Estimates, from a fitted model

# ML-estimated lattice parameter a [nm]; ML-estimated bulk modulus [GPa]; ML-estimated T_m [kelvins]
Pb0.541Sn0.011Cd0.273Sr0.175F2 (No. 225) | 0.6087 65 1100
yttrium tin germanide YSn6Ge6 (No. 191) | 0.5876 65 710
Hf-Ru-Al compound HfRuAl (No. 129) | 0.5831 167 2000
Pr2Ti2O7 (Fd-3m) | 0.972 183 2000
Cu2 Mg3 O5 S2 Sc2 (No. 139) | 0.3631 116 1800
pyrochlore Dy2Zr2O7 | 1.010 169 2500
gallium palladium sulfide GaPd3S4 (No. 223) | 0.662 112 1300
FeSe0.8O0.2 (No. 129) | 0.3754 35.9 1300